Task: estimate the ML-r2SCAN+rVV10 result for melt-quenched amorphous Ge–As–Te (9 at.% Ge, 10 at.% As and 81 at.% Te) (remark: a learned potential made the glass).
Answer: ρ 5.53 g/cm3

Q: What does ML-r2SCAN+rVV10 give for melt-quenched amorphous BLaBaOx (B:La:Ba = 79:16:5) (remark: a learned potential made the glass)?
A: The ρ is 3.34 g/cm3.

Task: estimate the ML-r2SCAN+rVV10 result for melt-quenched amorphous Ge–Te–Se (58 at.% Ge, 36 at.% Te and 6 at.% Se) (remark: a learned potential made the glass).
Answer: ρ 5.40 g/cm3

Task: estimate the ML-r2SCAN+rVV10 result for melt-quenched amorphous Ta₀.₆₇Te₀.₁₈Si₀.₁₅Ox (remark: a learned potential made the glass).
Answer: ρ 6.36 g/cm3